Estimated by a model fitted to DFT

Au(111) coating on Ni₂Si(101) (Co2Si structure) / estimated r2SCAN+rVV10 (remark: this method has passed no lab check, and failed one on pairs that react) / work of separation: 2.74 J/m²
LaH₂(111) on top of PtSi(101) / estimated r2SCAN+rVV10 / work of separation: 2.46 J/m²
Cr₂AlC(101̄0) on top of PrOBr(001) / estimated r2SCAN+rVV10 (remark: this method failed a lab check: work of separation) / work of separation: 0.27 J/m²
TiGe₂(010) on top of tetragonal ZrO₂(001) / estimated r2SCAN+rVV10 (remark: this method failed a lab check: work of separation) / work of separation: 1.28 J/m²
Ce(111) coating on TaN-terminated Ta₂N(112̄1) (ε-Fe2N structure) / estimated r2SCAN+rVV10 (remark: this method has passed no lab check, and failed one on pairs that react) / work of separation: 3.11 J/m²
LaRu₂(110) on top of NiSi₂(110) / estimated r2SCAN+rVV10 / work of separation: 3.57 J/m²
AgMg(110) coating on TiO₂(101) (rutile structure) / estimated r2SCAN+rVV10 (remark: this method failed a lab check: a work of adhesion's change between two substrates) / work of separation: 1.48 J/m²
MoN(112̄0) on top of NaScO₂(0001) / estimated r2SCAN+rVV10 (remark: this method failed a lab check: work of separation) / work of separation: 0.63 J/m²
Pmc21 InGaN2(010) [wurtzite (10-10)] on P63mc ZnO(0001)B / estimated r2SCAN+rVV10 / work of separation: 2.27 J/m²
MgTe₂(100) on top of Rb₂O(100) / estimated r2SCAN+rVV10 / work of separation: 0.4 J/m²
ErAs(100) on top of Sn(101) / estimated r2SCAN+rVV10 / work of separation: 0.89 J/m²
Cmc21 MoP2(111) on P-6m2 NbN(10-11) / estimated r2SCAN+rVV10 / work of separation: 3.59 J/m²